These calculated values have been blurred a little, so none is exact.

Checked the approximate HSE06 binding energy for Fermi level at the host's own trapped hole's level (isolated defects minus complex) for the Sr–Mg complex (Sr_Hf–Mg_Hf) in m-HfO₂ (remark: the host may rearrange around Mg_Hf–Sr_Hf(+1); a lower state of Mg_Hf–Sr_Hf(+1) may be missing; the host may rearrange around Mg_Hf(+2); the host may rearrange around Sr_Hf(+2)) and got about 0.7 eV.
In the approximate HSE06 description of the Hf–Ga complex (Hf_In–Ga_Zn) in InGaZnO₄ (#10, an ordered alloy), the binding energy for EF at the CBM (isolated defects minus complex) is about -0.28 eV.
The approximate HSE06 value of the binding energy for As_Si⁺¹ + V_C⁻¹ ⇌ (As_Si-V_C)⁰ (isolated defects minus complex) for the vacancy–As complex (V_C–As_Si) in 4H-SiC is 2.3 eV.
The binding energy for Al_Sn⁻¹ + N_O⁺⁴ ⇌ (Al_Sn-N_O)⁺³ (isolated defects minus complex) obtained with approximate HSE06 for the N–Al complex (N_O–Al_Sn) in rutile SnO₂ (#136) (remark: Al_Sn–N_O(+3) has rearranged away from the named sites; N_O(+4) may not be converged; the host may rearrange around N_O(+4)) is 3.7 eV.
If you need the binding energy for Li_Ga⁻¹ + Fᵢ⁻¹ ⇌ (Li_Ga-Fᵢ)⁻² (isolated defects minus complex) for the F–Li complex (Fᵢ–Li_Ga) in wurtzite GaN (remark: Li_Ga–F_i can rearrange into a lower defect; F_i can rearrange into a lower defect), approximate HSE06 gives 0.7 eV.
In the approximate r²SCAN description of the Sc–O complex (Sc_Al–O_N) in wurtzite AlN (#186), the binding energy for O_N⁻¹ + Sc_Al⁰ ⇌ (O_N-Sc_Al)⁻¹ (isolated defects minus complex) is about 0.80 eV.
